| formula | theory | remark | electron barrier height [eV] |
|---|---|---|---|
| 3C-SiC(001)/Pt3Si interface | ML-r²SCAN with HSE06 band edges | this method failed a lab check | 0.6 |
| O-terminated diamond(111)/MoNi4 interface | ML-r²SCAN with HSE06 band edges | this method failed a lab check | 3.7 |
| c-BN(110)/Yb3Si5 interface | ML-r²SCAN with HSE06 band edges | this method failed a lab check | 2.2 |
| W5Si3 on BeTe(110) | ML-r²SCAN with HSE06 band edges | this method failed a lab check | 1.7 |